ML-r2SCAN+U gives Ba₂CaF₆ in P-1 a maximum phonon gap of 5 cm⁻¹.

ML-r2SCAN+rVV10 gives Al₂BiP in I-42d a maximum phonon gap of 66 cm⁻¹.

ML-r²SCAN gives K₂LiTe₅ in C2/m a maximum phonon gap of 68 cm⁻¹.

ML-r²SCAN predicts that SbO(PO₄) in C2/c has a maximum phonon gap of 195 cm⁻¹.

ML-r2SCAN+U predicts that Cr2WO6 in P-31m has a maximum phonon gap of 31 cm⁻¹.

ML-r2SCAN+rVV10 gives Sr₂Ni₂Sb₂O in P6₃/mmc a maximum phonon gap of 186 cm⁻¹.

ML-r2SCAN+rVV10 gives K₆LiCu₅SeI₁₀ in P4/mnc a maximum phonon gap of 61 cm⁻¹.

ML-r2SCAN+rVV10 predicts that Gd₄In₆ReTe₈Br₆ in P4/nmm has a maximum phonon gap of 5 cm⁻¹.

ML-r²SCAN predicts that ordered Hg₀.₅Zn₀.₅O in Pna2₁ has a maximum phonon gap of 160 cm⁻¹.

ML-r²SCAN gives Fe₂AsO₆ in P4₂/mnm a maximum phonon gap of 15 cm⁻¹.

ML-r²SCAN gives SrZnV₂O₇ in R-3m a maximum phonon gap of 238 cm⁻¹.

ML-r²SCAN predicts that Be₅B₁₂ in R3m has a maximum phonon gap of 27 cm⁻¹.

ML-r²SCAN predicts that Pt₂₁BeB₂₀ in Cm has a maximum phonon gap of 134 cm⁻¹.

ML-r²SCAN predicts that Cd3SeS2 in P-3m1 has a maximum phonon gap of 1 cm⁻¹.

ML-r2SCAN+U predicts that Pb₂HoAl₃O₈ in Pn-3m has a maximum phonon gap of 122 cm⁻¹.

ML-r²SCAN predicts that CuAlGeS₄ in I-4 has a maximum phonon gap of 46 cm⁻¹.

ML-r²SCAN predicts that K₂NaAlO₃ in Cmme has a maximum phonon gap of 89 cm⁻¹.

ML-r2SCAN+rVV10 gives HgMg₂Te₃ in Cc a maximum phonon gap of 64 cm⁻¹.

ML-r²SCAN gives Ca₆HfO₈ in Fm-3m a maximum phonon gap of 21 cm⁻¹.

ML-r²SCAN predicts that Cs₂KZr(CTe)₆ in P2₁/c has a maximum phonon gap of 817 cm⁻¹.

ML-r2SCAN+rVV10 predicts that Sr₂SiTe₂Se₂ in P2₁/m has a maximum phonon gap of 133 cm⁻¹.

ML-r²SCAN gives Hf₆Mn₇Cu₁₆ in Fm-3m a maximum phonon gap of 5 cm⁻¹.

ML-r²SCAN gives Y6Sc4Sn2Ge3O23 in C2/c a maximum phonon gap of 32 cm⁻¹.

ML-r²SCAN gives rubidium perrhenate (RbReO₄) in Pnma a maximum phonon gap of 540 cm⁻¹.

ML-r²SCAN predicts that Sr6ScGa(BO3)6 in R-3 has a maximum phonon gap of 233 cm⁻¹.

ML-r²SCAN gives Zr2N2O in P63/mmc a maximum phonon gap of 2 cm⁻¹.

ML-r2SCAN+rVV10 predicts that In₂Ba₆Sb₅HO in I4/mcm has a maximum phonon gap of 500 cm⁻¹.

ML-r2SCAN+rVV10 predicts that SrZn(TeO₃)₂ in C2/c has a maximum phonon gap of 161 cm⁻¹.

ML-r²SCAN gives Cs2TiF6 in P-3m1 a maximum phonon gap of 130 cm⁻¹.

ML-r²SCAN predicts that C₈H₈K₂O₈Zn in P3₁21 has a maximum phonon gap of 1426 cm⁻¹.

ML-r2SCAN+U predicts that Zn₂NiNb₃H₈ in C2 has a maximum phonon gap of 691 cm⁻¹.

ML-r²SCAN gives thulium pyrogermanate (Tm₂Ge₂O₇) in Fd-3m a maximum phonon gap of 19 cm⁻¹.